Estimates for ideal, clean interfaces

orthorhombic CrB (111) with a L12 CuAu$_3$ (100) overlayer
functional: ML-r²SCAN+rVV10
interfacial work of separation: 3.06 J/m²

orthorhombic Ni$_3$B (001) with an α-MoGe$_2$ (001) overlayer
functional: ML-r²SCAN+rVV10
interfacial work of separation: 4.1 J/m²

rock-salt InTe (111) with a tetragonal MoSi$_2$ (101) overlayer
functional: ML-r²SCAN+rVV10
interfacial work of separation: 1.37 J/m²

Sc (0001) coating on ZnTiO$_3$ (10$\bar{1}$4)
functional: ML-r²SCAN+rVV10
remark: this method failed a lab check: a work of adhesion's change between two substrates
interfacial work of separation: 3.19 J/m²

Pa-3 MgTe2(100) on C2/c LaNbO4(110)
functional: ML-r²SCAN+rVV10
interfacial work of separation: 0.44 J/m²

I-42d ZnSnSb2(110) on F-43m TiPtSn(110)
functional: ML-r²SCAN+rVV10
interfacial work of separation: 2.23 J/m²

cubic Li$_2$Te (111) with a fcc Rh (100) overlayer
functional: ML-r²SCAN+rVV10
remark: this method failed a lab check: work of separation
interfacial work of separation: 1.46 J/m²

orthorhombic BaTiO$_3$ (100) with a B2 ErMg (100) overlayer
functional: ML-r²SCAN+rVV10
remark: this method failed a lab check: work of separation
interfacial work of separation: 3.16 J/m²

orthorhombic YGe (001) with a cubic YSb (100) overlayer
functional: ML-r²SCAN+rVV10
interfacial work of separation: 1.07 J/m²

L21 Co$_2$FeAl (110) with a tetragonal Y$_2$BiO$_2$ (101) overlayer
functional: ML-r²SCAN+rVV10
interfacial work of separation: 1.63 J/m²

P42/nmc Nb4O5(100) on P63mc BeO(11-20)
functional: ML-r²SCAN+rVV10
remark: this method failed a lab check: work of separation
interfacial work of separation: 1.34 J/m²

orthorhombic MgSiN$_2$ (010) with an orthorhombic Sr$_2$Ge (100) overlayer
functional: ML-r²SCAN+rVV10
interfacial work of separation: 1.12 J/m²

cubic CsPbCl$_3$ (110) with a cubic CaO (100) overlayer
functional: ML-r²SCAN+rVV10
interfacial work of separation: 0.26 J/m²

Sn (100) coating on LiCl (001)
functional: ML-r²SCAN+rVV10
remark: this method failed a lab check: a work of adhesion's change between two substrates
interfacial work of separation: 0.28 J/m²

orthorhombic LiC (112) with a tetragonal MnPd (101) overlayer
functional: ML-r²SCAN+rVV10
remark: this method failed a lab check: work of separation
interfacial work of separation: 1.29 J/m²

rhombohedral TlBiS$_2$ (0001) with an orthorhombic PdGe (101) overlayer
functional: ML-r²SCAN+rVV10
remark: this method failed a lab check: work of separation
interfacial work of separation: 0.56 J/m²

cubic TiIr$_3$ (110) with a cubic LaSb (100) overlayer
functional: ML-r²SCAN+rVV10
interfacial work of separation: 2.8 J/m²

Fm-3m Rb2Te(110) on F-43m SiC(110)
functional: ML-r²SCAN+rVV10
interfacial work of separation: 0.84 J/m²

hexagonal NaO (10$\bar{1}$0) with a tetragonal Ba$_2$PbO$_4$ (110) overlayer
functional: ML-r²SCAN+rVV10
interfacial work of separation: 1.22 J/m²

cubic RuAl (111) with a hexagonal BaAg$_5$ (0001) overlayer
functional: ML-r²SCAN+rVV10
interfacial work of separation: 2.53 J/m²

ilmenite-type CaSnO$_3$ (10$\bar{1}$4) with an orthorhombic Ru$_5$Si$_3$ (110) overlayer
functional: ML-r²SCAN+rVV10
remark: this method failed a lab check: work of separation
interfacial work of separation: 1.87 J/m²

trigonal Ta$_2$C (10$\bar{1}$0) with an orthorhombic PtSi (100) overlayer
functional: ML-r²SCAN+rVV10
interfacial work of separation: 4.72 J/m²

fcc Pd (100) with an orthorhombic Y$_3$Ge$_5$ (001) overlayer
functional: ML-r²SCAN+rVV10
interfacial work of separation: 4.34 J/m²

P63/mmc K3As(10-10) on Fm-3m Li2O(111)
functional: ML-r²SCAN+rVV10
interfacial work of separation: 0.18 J/m²